Output of a DFT surrogate

crystal  theory  remark  VBO (first layer relative to the second layer) [eV]
Si$_{0.75}$Ge$_{0.125}$Sn$_{0.125}$/SiSn (9.375% Sn) grown on Si$_{0.78125}$Ge$_{0.21875}$(001)  ML-HSE06 with spin–orbit coupling  this method failed a lab check  0.2